Learned estimates of DFT results for possibly hypothetical materials (not first-principles results):

Sc₅Ru₄Al [#123]; ML-r²SCAN; predicted Eg 0.0 eV
Li₃NbS₄ [#143]; ML-r²SCAN; bulk modulus B 24 GPa
C₁₃H₁₂N₂O₄ [#4]; ML-r2SCAN+rVV10; electron effective mass 9 m_e
amorphous AlSe (atomic ratio Al:Se = 26:74); ML-r2SCAN+D3 (remark: a learned potential made the glass); formation energy per atom -0.4 eV/atom
monolayer ZrS2 on Mg(0001); ML-r2SCAN+rVV10; unrelaxed interfacial cleavage energy 1.1 J m⁻²
a-Si₀.₈Ta₀.₂O₁.₂₈N₀.₅₅/single-layer tungsten diselenide interface; ML-r2SCAN with hybrid band edges (remark: a learned potential made the glass; this method failed a lab check); conduction band offset (Si₀.₈Ta₀.₂O₁.₂₈N₀.₅₅ relative to WSe₂) 1.0 eV
Ca₂SeI₂ [#166]; ML-r2SCAN+rVV10; hole effective mass 1.0 m_e
NdBCTe(101) surface [#64]; ML-r²SCAN; DFT-r2SCAN CO adsorption energy -1.0 eV
Sr₈SnBi₅ [#63]; ML-HSE; predicted Eg 0.0 eV
ScCo2P2 [I4/mmm]; ML-r²SCAN; formation energy per atom -1.0 eV/atom
SnO(SeO₄) [#15]; ML-r²SCAN; shear modulus G 32 GPa
crystalline W₃Pt–a-SiO₂ interface; ML-r²SCAN (remark: a learned potential made the glass; this method failed a lab check); WF_eff 4.5 eV
LiNb₃O₈ [#63]; ML-r²SCAN; hole effective mass 4 m_e
ZrNiN [#62]; ML-r²SCAN; average linear thermal expansion coefficient at 300 K 8 10⁻⁶/K
Mg8Ga10Si2Pd7 [Cmcm]; ML-r²SCAN; shear modulus G 38 GPa
amorphous SnGeSiTe (atomic ratio Sn:Ge:Si:Te = 8:15:2:75); ML-r2SCAN+rVV10 (remark: a learned potential made the glass); formation energy per atom 0.0 eV/atom
CaGa₃N₃(101̄1) surface [#160], from the bulk band edges; ML-HSE; VBM depth below vacuum 3.7 eV
Cmcm TlI(010) on R3m Sb2TeSe2(0001); ML-r2SCAN+rVV10 with HSE06 band edges; valence band offset (TlI relative to Sb₂TeSe₂) -0.3 eV
Na₂BON(010) surface [#59]; ML-r²SCAN; VBM depth below vacuum 3.2 eV
Ba₉Sr₆Be₅O₂₀ [#9]; ML-r²SCAN; hole effective mass 8 m_e
NaNi₄O(PO₄)₂Cl [#14]; ML-r²SCAN; hole effective mass 8 m_e
Ta₅Sb₄ [#87]; ML-r2SCAN, quasi-harmonic to first order; direction-averaged linear expansion coefficient αL(300 K) computed with the r2SCAN functional 8 10⁻⁶/K
Sr₈As₅Br [#82]; ML-HSE06 with spin-orbit coupling where it matters, averaged at 300 K, over all directions; HSE06 mean hole effective mass mh* 0.7 m_e
orthorhombic antiperovskite Ba₃SiO, neutral oxygen vacancy (V_O), μ_O at the O-rich limit; ML-r2SCAN+rVV10; defect formation enthalpy ΔHf 6.7 eV
HfTiN₂Br₂ [#25]; ML-HSE; predicted Eg 1.9 eV
amorphous Nb₂₆.₀₉Si₂.₀₃Ti₀.₈₇O₇₁.₀₁; ML-r2SCAN with HSE06's shift (remark: a learned potential made the glass; this method failed a lab check); predicted Tauc gap energy ET 4.2 eV
RbLi2F3 [Pbcn]; ML-r2SCAN and r2SCAN+rVV10; static dielectric constant ε0 6.1
RePd9Sb2 [P-3]; ML-r²SCAN; bulk modulus B 175 GPa
largely disordered Zn₃Ca–a-Al₂O₃ interface, interfacial oxygen 4.5 nm⁻²; ML-r²SCAN (remark: a learned potential made the glass); work of separation with slabs frozen at the interface geometry 2.6 J m⁻²
Sr₃Nb₂O₈ [#15]; ML-r²SCAN; formation energy per atom -3.2 eV/atom
Li₂CuPO₄ [#31]; ML-r²SCAN; static dielectric constant ε0 7
monolayer WS2 on Mg(0001); ML-r2SCAN+rVV10; unrelaxed interfacial cleavage energy 0.5 J m⁻²